# Neural-network predictions for possibly hypothetical materials (not simulated directly)

According to ML-r²SCAN, SrCaGaAl (space group Amm2) has an intensity reflection coefficient at 650 nm of 53.6 %.
At the ML-r²SCAN level, Ir$_3$Co (space group R$\bar{3}$m) shows an intensity reflection coefficient at 650 nm of 75.4 %.
According to ML-r²SCAN, Mg$_6$Pt$_2$In (space group P$\bar{3}$m1) has an intensity reflection coefficient at 650 nm of 71.8 %.
At the ML-r²SCAN level, Tb2MnB6 (space group Pbam) shows an intensity reflection coefficient at 650 nm of 44.8 %.
At the ML-r²SCAN level, HfCo$_6$Ga$_6$ (space group I4$_1$/acd) shows an intensity reflection coefficient at 650 nm of 53.9 %.
At the ML-r²SCAN level, Ca$_2$Hf$_4$Al$_3$ (space group Cmce) shows an intensity reflection coefficient at 650 nm of 58.1 %.
At the ML-r²SCAN level, BaSrY$_2$Ir (space group P4/mmm) shows an intensity reflection coefficient at 650 nm of 48.3 %.
At the ML-r²SCAN level, Y2Zr2N3 (space group Cm) shows an intensity reflection coefficient at 650 nm of 45.7 %.
At the ML-r²SCAN level, ScNiCoCu (space group P4mm) shows an intensity reflection coefficient at 650 nm of 59.7 %.
According to ML-r²SCAN, CaScZn$_4$Rh$_4$ (space group P2$_1$/c) has an intensity reflection coefficient at 650 nm of 57.7 %.
According to ML-r²SCAN, VAu$_2$ (space group Immm) has an intensity reflection coefficient at 650 nm of 51.4 %.
At the ML-r²SCAN level, Pd4Mg3Bi (space group R-3m) shows an intensity reflection coefficient at 650 nm of 61.1 %.
At the ML-r²SCAN level, YMg8Ti7Rh8 (space group P4/nmm) shows an intensity reflection coefficient at 650 nm of 56.6 %.
At the ML-r²SCAN level, Pd$_3$V$_2$Sb (space group Cmmm) shows an intensity reflection coefficient at 650 nm of 55.3 %.
At the ML-r²SCAN level, LaAu$_2$ZnGe (space group I$\bar{4}$m2) shows an intensity reflection coefficient at 650 nm of 59.3 %.
At the ML-r²SCAN level, MgSnNS (space group R3m) shows an intensity reflection coefficient at 650 nm of 21.5 %.
At the ML-r²SCAN level, SrGa4Si4Ge6 (space group R3m) shows an intensity reflection coefficient at 650 nm of 43.4 %.
According to ML-r²SCAN, CrMnTiSi (space group F$\bar{4}$3m) has an intensity reflection coefficient at 650 nm of 53.3 %.
According to ML-r²SCAN, RhIn$_2$Al (space group Cmcm) has an intensity reflection coefficient at 650 nm of 53.7 %.
At the ML-r²SCAN level, Ga7S5 (space group C2/m) shows an intensity reflection coefficient at 650 nm of 35.6 %.
At the ML-r²SCAN level, YPdNIn (space group F$\bar{4}$3m) shows an intensity reflection coefficient at 650 nm of 47.8 %.
At the ML-r2SCAN+rVV10 level, Zr2Ga4Cu2Ge3Pd (space group P21/m) shows an intensity reflection coefficient at 650 nm of 58.1 %.
According to ML-r²SCAN, Sc$_6$FeTcGeP$_3$ (space group I$\bar{4}$2m) has an intensity reflection coefficient at 650 nm of 45.9 %.
According to ML-r²SCAN, Ca$_6$Co$_2$OAs (space group Fm$\bar{3}$m) has an intensity reflection coefficient at 650 nm of 36.6 %.
At the ML-r²SCAN level, La4ZnGaCuAg (space group R-3m) shows an intensity reflection coefficient at 650 nm of 56.3 %.
According to ML-r²SCAN, BiHfSbCu (space group F-43m) has an intensity reflection coefficient at 650 nm of 52.3 %.
According to ML-r²SCAN, Cr$_2$AgFe (space group Pmmm) has an intensity reflection coefficient at 650 nm of 53.9 %.
At the ML-r²SCAN level, CaAgZn$_2$ (space group Cmcm) shows an intensity reflection coefficient at 650 nm of 73.7 %.
According to ML-r²SCAN, Sr$_3$LaCo$_8$ (space group R3m) has an intensity reflection coefficient at 650 nm of 59.5 %.
According to ML-r²SCAN, NdCaGa$_3$ (space group I4mm) has an intensity reflection coefficient at 650 nm of 53.1 %.
According to ML-r²SCAN, Au2Zn (space group I4/mmm) has an intensity reflection coefficient at 650 nm of 90.8 %.
According to ML-r²SCAN, LaCu$_4$Ga (space group Im$\bar{3}$) has an intensity reflection coefficient at 650 nm of 66.1 %.